Estimated by a model fitted to DFT

Within ML-HSE, the Na(Hf)-Nb(Hf) associate in m-HfO2 (remark: shallow levels aren't counted) is found to have an E(+1/0) - E_VBM of 0.66 eV.